Surrogate-model predictions

compound, symmetry, system, functional, remark, result
zinc-blende GaP, -, first-neighbour pair formed by substitutional Cd on the Ga site and a single F atom replacing P, estimated HSE06, shallow levels aren't counted, thermodynamic charge transition level (0/-1) from the valence band 1.49 eV
α-quartz SiO2, P3221, one Zn atom in place of a host Si atom in the first coordination shell of C substituting for Si, ML-HSE06, shallow levels aren't counted, E(-1/-2) − E_VBM 3.2 eV
corundum (Al2O3), -, Y on the Al sublattice and a single Fe atom replacing Al side by side, ML-predicted HSE06, shallow levels aren't counted, position of the +1/0 level above the VBM 1.27 eV
silicon, -, substitutional Pd on the Si sublattice next to Sn on the Si site, surrogate HSE06, shallow levels aren't counted, (+2/+1) level measured from the valence band maximum 0.05 eV
zincite (ZnO), -, N_O-Te_O pair, ML-predicted HSE06, shallow levels aren't counted, location of ε(+2/+1) above the valence band edge 0.48 eV
tetragonal SrTiO3, I4/mcm, complex of Lu replacing a Ti atom and Te substituting for O, surrogate HSE06, shallow levels aren't counted, +1/-1 charge-state transition energy above the VBM 1.56 eV
"SiGe, ordered as zinc blende (the real alloy is random)", -, Pt_Ge-O_i pair, estimated HSE06, shallow levels aren't counted, position of the -1/-2 level above the VBM 1.07 eV
cubic CeO2, -, C interstitial directly beside substitutional Sc on the Ce site, estimated HSE06, shallow levels aren't counted, location of ε(+4/+3) above the valence band edge 0.17 eV
alpha-quartz GeO2, -, C_O-Y_Ge complex, estimated HSE06, shallow levels aren't counted, location of ε(-1/-2) above the valence band edge 4.89 eV
cubic Y2O3, Ia-3, C on Y's site next to a vacancy of Y, ML-estimated HSE06, shallow levels aren't counted, position of the +1/-2 level above the VBM 1.76 eV
wurtzite AlN, -, Al vacancy directly beside a vacancy left by a missing Al atom, estimated HSE06, shallow levels aren't counted, position of the -5/-6 level above the VBM 3.89 eV
bulk 2H-WSe2, -, In_W-Si_W complex, ML-predicted HSE06, shallow levels aren't counted, "-2/-3 level, VBM-referenced 1.1 eV"
monoclinic HfO2, -, first-neighbour pair formed by F on the O sublattice and Mn substituting for Hf, ML-HSE06, shallow levels aren't counted, transition level above valence band (+2/+1) 0.75 eV
rutile SnO2, -, 1NN complex of a single Li atom replacing Sn with one Sr atom in place of a host Sn atom, ML-predicted HSE06, shallow levels aren't counted, thermodynamic charge transition level (-3/-4) from the valence band 2.52 eV
m-ZrO2, -, nearest-neighbour pair of interstitial Na and a vacancy left by a missing O atom, ML-predicted HSE06, shallow levels aren't counted, thermodynamic charge transition level (0/-1) from the valence band 5.02 eV
zinc-blende InP, -, nearest-neighbour configuration of an extra Mn atom between lattice sites and one W atom in place of a host In atom, surrogate HSE06, shallow levels aren't counted, transition level above valence band (+3/+2) 0.14 eV